## Ti3CuAg2B6S12 (space group Ima2)
ML-r²SCAN+rVV10 results
ΔE$_f$: -0.77 eV/atom

## Ti$_4$VIr$_3$ (space group Pmmm, No. 47)
ML-r2SCAN results
estimated E$_g$: 0.00 eV